# Output of a DFT surrogate for materials that may not exist

When YHf4Ru5 (P4/mmm, No. 123) is calculated with ML-r2SCAN meta-GGA, the states at Fermi level with spin-orbit coupling is 0.22 per eV per atom.